Machine-learning estimates, not calculations

| compound | theory | remark | result |
|---|---|---|---|
| NdPt<sub>2</sub>(110) [Fd-3m] on top of Hf<sub>5</sub>Ge<sub>3</sub>(10-10) [P6<sub>3</sub>/mcm] | surrogate r2SCAN+rVV10 | - | interface separation energy 4.29 J m⁻² |
| Im-3m Li(100) on I4/mcm Co2B(110) | surrogate r2SCAN+rVV10 | - | interface separation energy 2.93 J m⁻² |
| Nb<sub>3</sub>Se<sub>4</sub>(10-10) [P6<sub>3</sub>/m] on top of ZnRh<sub>2</sub>O<sub>4</sub>(110) [Fd-3m] | surrogate r2SCAN+rVV10 | this method failed a lab check: work of separation | interface separation energy 2.2 J m⁻² |
| YSi<sub>2</sub>(001) [I4<sub>1</sub>/amd] on top of Ni<sub>3</sub>Sn<sub>4</sub>(100) [C2/m] | surrogate r2SCAN+rVV10 | - | interface separation energy 2.8 J m⁻² |
| BaF<sub>2</sub>(111) [Fm-3m] on top of Rb<sub>2</sub>Se<sub>3</sub>(110) [Cmc2<sub>1</sub>] | surrogate r2SCAN+rVV10 | - | interface separation energy 0.29 J m⁻² |
| Rh(100) [Fm-3m] on top of Nb<sub>6</sub>C<sub>5</sub>(021) [C2/m] | surrogate r2SCAN+rVV10 | - | interface separation energy 4.16 J m⁻² |
| LuRh<sub>2</sub>(110) [Fd-3m] on top of ZrO<sub>2</sub>(100) [P4<sub>2</sub>/nmc] | surrogate r2SCAN+rVV10 | this method failed a lab check: work of separation | interface separation energy 2.02 J m⁻² |
| Ca(001)/CaMoO<sub>4</sub>(001) (scheelite type) | surrogate r2SCAN+rVV10 | this method failed a lab check: a work of adhesion's change between two substrates | work of interfacial separation per unit area 1.39 J m⁻² |
| Gd<sub>3</sub>GaO<sub>6</sub>(110) [Cmc2<sub>1</sub>] on top of Si(100) [Fd-3m] | surrogate r2SCAN+rVV10 | - | interface separation energy 1.3 J m⁻² |
| P4/mmm TiAl(101) on Pnma ThS2(001) | surrogate r2SCAN+rVV10 | this method failed a lab check: work of separation | interface separation energy 1.76 J m⁻² |
| Ir(001)/GeO<sub>2</sub>(0001) (quartz structure) | surrogate r2SCAN+rVV10 | this method failed a lab check: a work of adhesion's change between two substrates | work of interfacial separation per unit area 0.52 J m⁻² |
| PtSn<sub>2</sub>(111) [Fm-3m] on top of Cs(111) [Im-3m] | surrogate r2SCAN+rVV10 | - | interface separation energy 0.81 J m⁻² |
| P-3m1 Ag2F(01-11) on Fm-3m Mg2Ge(110) | surrogate r2SCAN+rVV10 | this method failed a lab check: work of separation | interface separation energy 2.43 J m⁻² |
| Pm-3m HfIr3(111) on Cmcm LaRh(010) | surrogate r2SCAN+rVV10 | - | interface separation energy 3 J m⁻² |
| Cr<sub>2</sub>AlC(10-10) [P6<sub>3</sub>/mmc] on top of Nb(110) [Im-3m] | surrogate r2SCAN+rVV10 | - | interface separation energy 3.49 J m⁻² |
| Nb<sub>2</sub>C(100) [Pnma] on top of YNi<sub>2</sub>(100) [Fd-3m] | surrogate r2SCAN+rVV10 | - | interface separation energy 3.85 J m⁻² |
| TaNi<sub>3</sub>(001) [Pmmn] on top of Ba<sub>2</sub>OTe(001) [P4/nmm] | surrogate r2SCAN+rVV10 | this method failed a lab check: work of separation | interface separation energy 1.16 J m⁻² |
| MgAl<sub>2</sub>Se<sub>4</sub>(0001) [R-3m] on top of BN(0001) [P6<sub>3</sub>/mmc] | surrogate r2SCAN+rVV10 | - | interface separation energy 0.29 J m⁻² |
| MnAs(10-10) [P6<sub>3</sub>/mmc] on top of MgB<sub>4</sub>(100) [Pnma] | surrogate r2SCAN+rVV10 | this method failed a lab check: work of separation | interface separation energy 1.07 J m⁻² |
| TiAlN<sub>2</sub>(001) [P4/mmm] [rock salt (100)] on top of SrHfO<sub>3</sub>(101) [Pnma] | surrogate r2SCAN+rVV10 | this method failed a lab check: work of separation | interface separation energy 2.91 J m⁻² |
| Mo<sub>3</sub>Ga(110) [Pm-3n] on top of SiC(110) [F-43m] | surrogate r2SCAN+rVV10 | this method failed a lab check: work of separation | interface separation energy 4.02 J m⁻² |
| Te(10-10) [P3<sub>1</sub>21] on top of K<sub>2</sub>PtS<sub>2</sub>(011) [Immm] | surrogate r2SCAN+rVV10 | - | interface separation energy 0.38 J m⁻² |
| Rh(111) [Fm-3m] on top of KSmS<sub>2</sub>(0001) [R-3m] | surrogate r2SCAN+rVV10 | this method failed a lab check: work of separation | interface separation energy 0.42 J m⁻² |
| Pm-3m Ti3AlN(100) on Pnma Ir2Si(001) | surrogate r2SCAN+rVV10 | - | interface separation energy 4.29 J m⁻² |